Calculated results with some random noise added

Formula; Space group; Case; Functional; Remark; (0/-) CTL above the VBM [eV]
monoclinic HfO2; P21/c; Mg on Hf's site next to Mg on Hf's site; approximate HSE06; "the host may rearrange around Mg_Hf–Mg_Hf(0); the host may rearrange around Mg_Hf–Mg_Hf(-1)"; 1.14